Cu2O(110) covered by SrMg2As2(10-11) by ML-r2SCAN+rVV10 with HSE06 band edges -> Ev(SrMg2As2) - Ev(Cu2O) 0.67 eV
LaEuO3 (Pnma), La vacancy (V_La) diffusion, ion charge: 3, path: the easiest by ML-HSE06 on a learned potential's paths -> migration barrier Em 2.12 eV
amorphous S56Zn30Si14 oxide by ML-r2SCAN+rVV10 (remark: a learned potential made the glass) -> Young's modulus 47.4 GPa
Nb3Sn on AlGaN2(000-1) by ML-r2SCAN with HSE06 band edges (remark: this method failed a lab check) -> electron barrier height 1.73 eV
LaScO3(001) on a KLaO2(10-14) substrate by ML-r2SCAN+rVV10 (remark: this method failed a lab check) -> separation work 0.93 J/m2
BaTm2ZrS6 (C2/m), neutral vacancy on the S sublattice, S-rich by ML-r2SCAN+rVV10 -> formation enthalpy 4.61 eV
a-Ge0.39Se0.12S0.49 by ML-r2SCAN+rVV10 (remark: a learned potential made the glass) -> Young's modulus 23.1 GPa
CdAl2Te4 (I-4), Li substituting for Cd by ML-r2SCAN+rVV10 with HSE06 band edges (remark: further charges may be stable) -> acceptor level (0/−1) above Ev 0.25 eV
SrGe4N6 (Pmm2) by ML-DFT-r2SCAN -> bulk modulus B 128 GPa
Mg2Er contact on AlN(10-10) by ML-r2SCAN with HSE06 band edges (remark: this method failed a lab check; 4f levels left out) -> electron barrier height 2.46 eV
amorphous H34B45N14C7 at 2.335 g/cm³ by ML-DFT-r2SCAN (remark: a learned potential made the glass) -> DC dielectric constant 8.7
Al2SiO5 (Pnma), Mg substituting for Al, in the growth that favours it most by ML-r2SCAN with HSE06 band edges (remark: further charges may be stable) -> defect formation enthalpy with the Fermi energy at midgap 0.08 eV
Sr5Pd2Po2 (P4/mmm) by ML-DFT-r2SCAN -> elastic shear modulus 15.3 GPa
junction between In0.25Ga0.75As0.125Sb0.875 and Al0.9375In0.0625As0.25Sb0.75, (001) orientation, at the in-plane lattice constant of GaSb by ML-HSE06 + spin-orbit coupling (remark: this method failed a lab check) -> Ev(In0.25Ga0.75As0.125Sb0.875) - Ev(Al0.9375In0.0625As0.25Sb0.75) 0.51 eV
MnAs4 (I4/mmm), (101) slab by ML-r2SCAN+rVV10 -> work function Φ 4.77 eV
AgCuIn2S4 (I-42m), Mg substituting for Cu by ML-r2SCAN with HSE06 band edges (remark: further charges may be stable) -> donor level (+1/0) above Ev 1.03 eV
SrAg2GeS4 (Ama2) by ML-DFT-r2SCAN -> effective mass (holes) 0.73 m_0
a-Ge0.27Si0.08Se0.65 by ML-r2SCAN+rVV10 (remark: a learned potential made the glass) -> Young's modulus 16.0 GPa
GaHfSe3 (P-3m1), (0001) slab by ML-DFT-r2SCAN -> E_vac − E_VBM 5.82 eV
CaMnBeP2 (P21/m), Mn on the Be site by ML-DFT-HSE06 (remark: further charges may be stable) -> acceptor level (0/−1) above Ev 1.14 eV
Ca4CeO(BO3)3 (Cm) by ML-r2SCAN and HSE06 -> ε∞ 2.94
Gd7Pt2Te2 (C2/m) by ML-r2SCAN+rVV10 -> elastic shear modulus 26.3 GPa
MgEr on InP(110) by ML-DFT-r2SCAN -> interface energy -2.15 J/m2
ZrZn2Ge2 (P4/nmm) by ML-DFT-r2SCAN -> unscreened plasma frequency 3.75 eV